# Machine-learning estimates for possibly hypothetical materials

Crystal & Space group & Case & Functional & Phonon thermal conductivity [W/m·K] \\
\hline
CdSb$_{2}$F$_{12}$ & P-1 & at 300 K & ML-r2SCAN+rVV10 & 0.99 \\
Ni2V2O7 & P-1 & at 300 K & ML-r²SCAN & 4.8 \\
GeCO$_{4}$ & P-4b2 & at 300 K & ML-r²SCAN & 9.5 \\
SrCu(SeO$_{4}$)$_{2}$ & P-1 & at 300 K & ML-r²SCAN & 1.53 \\
SAsP & C2 & at 300 K & ML-r²SCAN & 5.2 \\
ScTaO$_{4}$ (scandium tantalate) & I4$_{1}$md & at 300 K & ML-r²SCAN & 9.2 \\
Na6Ca6Al3In7Sb16 & P63mc & at 300 K & ML-r²SCAN & 0.71 \\
Zr$_{2}$TiN$_{4}$ & R-3m & at 300 K & ML-r²SCAN & 4.8 \\
ZnMn(CO$_{3}$)$_{2}$ & P-6m2 & at 300 K & ML-r2SCAN+U & 3.9 \\
KLiAlInSi4O12 & P21/c & at 300 K & ML-r²SCAN & 2.80 \\
MgAl$_{2}$TeS$_{3}$ & P1 & at 300 K & ML-r2SCAN+rVV10 & 8.0 \\
BaK2CuO5 & Cm & at 300 K & ML-r2SCAN+U & 1.29 \\